Estimated by a model fitted to DFT

When rhenium hopping between interstitial positions in 4H-SiC (charge state +2) is calculated with ML-estimated r2SCAN meta-GGA, the migration barrier is 2.68 eV.
We ran ML-predicted HSE06 hybrid DFT on B on Ga's site next to interstitial Cu in zinc-blende GaP in F-43m (remark: shallow levels aren't counted) and found that its transition level ε(1+/1−) measured from the VBM is 1.8 eV.
We ran surrogate HSE06 hybrid DFT on a pair made of a sulfur-on-oxygen substitution and a titanium-on-hafnium substitution (SO–TiHf) in zircon-type HfSiO$_{4}$ and found that its pairing energy for Fermi level at the conduction band minimum (energy cost of separating the pair) is 0.32 eV.
When Mn on In's site next to interstitial Cr in bixbyite In2O3 in Ia-3 is calculated with ML-estimated HSE06 hybrid DFT (remark: shallow levels aren't counted), the transition level ε(4+/3+) measured from the VBM is 0.51 eV.
When a pair made of a zinc-on-silicon substitution and the lithium interstitial ($\mathrm{Zn_{Si}}$–$\mathrm{Li_{i}}$) in α-quartz SiO$_{2}$ is calculated with ML-estimated HSE06 hybrid DFT, the pairing energy for neutral defects (energy cost of separating the pair) is 7.41 eV.
We ran ML-predicted HSE06 hybrid DFT on a pair made of a scandium-on-zirconium substitution and a zinc-on-zirconium substitution (ScZr–ZnZr) in baddeleyite (ZrO$_{2}$) and found that its pairing energy for neutral defects (energy cost of separating the pair) is 0.92 eV.
When B on W's site next to Fe on W's site in 2H-WS2 in P63/mmc is calculated with ML-predicted HSE06 hybrid DFT, the pairing energy for ($\mathrm{B_{W}}$–$\mathrm{Fe_{W}}$)′ formed from $\mathrm{B_{W}}$′ + $\mathrm{Fe_{W}}^{×}$ (energy cost of separating the pair) is 0.13 eV.
We ran ML-HSE06 hybrid DFT on a magnesium-vacancy complex (MgGe–VGe) in diamond-cubic Ge in Fd$\bar{3}$m, no. 227 (remark: shallow levels aren't counted) and found that its transition level ε(2−/3−) measured from the VBM is 0.62 eV.
When a pair made of a substitutional oxygen dopant and the sodium interstitial ($\mathrm{O_{C}}$–$\mathrm{Na_{i}}$) in diamond (C) is calculated with ML-HSE06 hybrid DFT (remark: shallow levels aren't counted), the transition level ε(2+/1+) measured down from the CBM is 4.81 eV.
When Be on B's site next to Ta on B's site in BN in F-43m is calculated with ML-estimated HSE06 hybrid DFT (remark: shallow levels aren't counted), the transition level ε(0/1−) measured from the VBM is 4.81 eV.
We ran ML-predicted HSE06 hybrid DFT on a pair made of a germanium-on-zinc substitution and a titanium-on-zinc substitution (GeZn–TiZn) in sphalerite (ZnS) (remark: shallow levels aren't counted) and found that its transition level ε(1+/0) measured from the VBM is 2.12 eV.
We ran ML-predicted HSE06 hybrid DFT on a pair made of the lithium interstitial and the vanadium interstitial in wurtzite AlN (remark: shallow levels aren't counted) and found that its transition level ε(4+/3+) measured from the VBM is 1.18 eV.
We ran ML-estimated HSE06 hybrid DFT on a pair made of a tellurium-on-nitrogen substitution and a gallium vacancy (TeN–VGa) in wurtzite GaN (remark: shallow levels aren't counted) and found that its transition level ε(1+/0) measured from the VBM is 1.35 eV.
We ran ML-estimated HSE06 hybrid DFT on a pair made of a manganese-on-zinc substitution and a scandium-on-gallium substitution (MnZn–ScGa) in InGaZnO$_{4}$ in P2/m, no. 10 (ordered alloy) (remark: shallow levels aren't counted) and found that its transition level ε(1+/0) measured from the VBM is 1.22 eV.
When boron-vacancy-assisted migration of boron-site lanthanum in zinc-blende BAs (charge state +1) is calculated with ML-predicted r2SCAN meta-GGA, the migration barrier is 4.28 eV.
We ran surrogate r2SCAN meta-GGA on arsenic hopping between interstitial positions in corundum Al$_{2}$O$_{3}$ (charge state +1) and found that its migration barrier is 2.17 eV.
When a pair made of a gallium-on-germanium substitution and the chlorine interstitial ($\mathrm{Ga_{Ge}}$–$\mathrm{Cl_{i}}$) in rutile GeO$_{2}$ is calculated with ML-predicted HSE06 hybrid DFT (remark: shallow levels aren't counted), the transition level ε(0/2−) measured from the VBM is 3.44 eV.
We ran surrogate HSE06 hybrid DFT on C on In's site next to Si on P's site in zinc-blende InP in F-43m and found that its pairing energy for Fermi level at the valence band maximum (energy cost of separating the pair) is 1.17 eV.
We ran ML-predicted HSE06 hybrid DFT on Bi migration by the interstitial mechanism in BeO in P63mc (wurtzite, charge +1) and found that its migration barrier is 1.41 eV.
When P on Zr's site next to S on O's site in HfZrO4 in Pc (an ordered alloy) is calculated with ML-predicted HSE06 hybrid DFT, the pairing energy for ($\mathrm{P_{Zr}}$–$\mathrm{S_{O}}$)′′′′′ formed from $\mathrm{P_{Zr}}$′′′ + $\mathrm{S_{O}}$′′ (energy cost of separating the pair) is 1.19 eV.
We ran ML-predicted HSE06 hybrid DFT on a pair made of a zinc-on-gallium substitution and the iron interstitial ($\mathrm{Zn_{Ga}}$–$\mathrm{Fe_{i}}$) in β-Ga$_{2}$O$_{3}$ in C2/m, no. 12 and found that its pairing energy for neutral defects (energy cost of separating the pair) is 3.48 eV.
When a pair made of the iron interstitial and the nickel interstitial ($\mathrm{Fe_{i}}$–$\mathrm{Ni_{i}}$) in diamond cubic Si in Fd$\bar{3}$m, no. 227 is calculated with surrogate HSE06 hybrid DFT (remark: shallow levels aren't counted), the transition level ε(1+/0) measured from the VBM is 0.74 eV.
When aluminum-vacancy-assisted migration of aluminum-site boron in zinc-blende AlAs (charge state -3) is calculated with estimated r2SCAN meta-GGA, the migration barrier is 2.12 eV.
We ran ML-estimated HSE06 hybrid DFT on Sr substituting for Zn neighboring B substituting for Zn in ZnTe in F-43m, no. 216 (remark: shallow levels aren't counted) and found that its transition level ε(1+/1−) measured from the VBM is 2.04 eV.
When a pair made of an aluminum-on-hafnium substitution and the copper interstitial ($\mathrm{Al_{Hf}}$–$\mathrm{Cu_{i}}$) in monoclinic HfO$_{2}$ in P2$_{1}$/c, no. 14 is calculated with estimated HSE06 hybrid DFT (remark: shallow levels aren't counted), the transition level ε(2+/1+) measured from the VBM is 0.81 eV.
We ran estimated HSE06 hybrid DFT on In on Ga's site next to La on Ga's site in zinc-blende GaSb in F-43m and found that its pairing energy for ($\mathrm{In_{Ga}}$–$\mathrm{La_{Ga}}$)$^{×}$ formed from $\mathrm{In_{Ga}}^{×}$ + $\mathrm{La_{Ga}}^{×}$ (energy cost of separating the pair) is -0.03 eV.
We ran ML-predicted r2SCAN meta-GGA on tellurium hopping between interstitial positions in zinc-blende GaAs (charge state +1) and found that its migration barrier is 1.07 eV.
We ran ML-HSE06 hybrid DFT on a pair made of a zinc-on-strontium substitution and a native oxygen interstitial ($\mathrm{Zn_{Sr}}$–$\mathrm{O_{i}}$) in tetragonal SrTiO$_{3}$ in I4/mcm, no. 140 and found that its pairing energy for ($\mathrm{Zn_{Sr}}$–$\mathrm{O_{i}}$)$^{•}$ formed from $\mathrm{Zn_{Sr}}^{×}$ + $\mathrm{O_{i}}^{•}$ (energy cost of separating the pair) is 0.55 eV.
When a pair made of an oxygen vacancy and the manganese interstitial ($\mathrm{V_{O}}$–$\mathrm{Mn_{i}}$) in sinoite (Si$_{2}$N$_{2}$O) is calculated with estimated HSE06 hybrid DFT (remark: shallow levels aren't counted), the transition level ε(1−/2−) measured from the VBM is 6.43 eV.
We ran ML-HSE06 hybrid DFT on a pair made of a gallium-on-oxygen substitution and the lithium interstitial ($\mathrm{Ga_{O}}$–$\mathrm{Li_{i}}$) in wurtzite ZnO in P6$_{3}$mc, no. 186 and found that its pairing energy for ($\mathrm{Ga_{O}}$–$\mathrm{Li_{i}}$)$^{••}$ formed from $\mathrm{Ga_{O}}^{•}$ + $\mathrm{Li_{i}}^{•}$ (energy cost of separating the pair) is -0.07 eV.
We ran ML-predicted HSE06 hybrid DFT on a pair made of a bromine-on-nitrogen substitution and a germanium-on-silicon substitution (BrN–GeSi) in β-Si$_{3}$N$_{4}$ in P6$_{3}$/m, no. 176 (remark: shallow levels aren't counted) and found that its transition level ε(2+/0) measured from the VBM is 2.59 eV.
We ran ML-HSE06 hybrid DFT on a pair made of an aluminum vacancy and the nickel interstitial ($\mathrm{V_{Al}}$–$\mathrm{Ni_{i}}$) in rhombohedral LaAlO$_{3}$ and found that its pairing energy for ($\mathrm{V_{Al}}$–$\mathrm{Ni_{i}}$)$^{•••}$ formed from $\mathrm{V_{Al}}^{×}$ + $\mathrm{Ni_{i}}^{•••}$ (energy cost of separating the pair) is 3.63 eV.